Ta10Si3C2 (Pmm2) / ML-r²SCAN, quasi-harmonic to first order / direction-averaged linear expansion coefficient αL(300 K) computed with the r2SCAN functional 5.7 ×10⁻⁶ K⁻¹
Mg3Ni6Ge2 (Im-3m) / ML-r²SCAN, quasi-harmonic to first order / direction-averaged linear expansion coefficient αL(300 K) computed with the r2SCAN functional 13.9 ×10⁻⁶ K⁻¹
YRhSi3 (Cmmm) / ML-r²SCAN, quasi-harmonic to first order / direction-averaged linear expansion coefficient αL(300 K) computed with the r2SCAN functional 8.7 ×10⁻⁶ K⁻¹
CrCo2Si4 (Immm) / ML-r²SCAN, quasi-harmonic to first order / direction-averaged linear expansion coefficient αL(300 K) computed with the r2SCAN functional 8.6 ×10⁻⁶ K⁻¹
Mg3Sc12H2N5 (Cm) / ML-r2SCAN / direction-averaged coefficient of linear thermal expansion (CLTE) at 300 K 9.8 ×10⁻⁶ K⁻¹
AlV2GaNi4 (Fm-3m) / ML-r2SCAN / direction-averaged coefficient of linear thermal expansion (CLTE) at 300 K 11.1 ×10⁻⁶ K⁻¹
LiNbO3 (Pna21) / ML-r2SCAN / direction-averaged coefficient of linear thermal expansion (CLTE) at 300 K 13.5 ×10⁻⁶ K⁻¹
MnFeOTe (P21/m) / ML-r²SCAN, quasi-harmonic to first order / direction-averaged linear expansion coefficient αL(300 K) computed with the r2SCAN functional 13.8 ×10⁻⁶ K⁻¹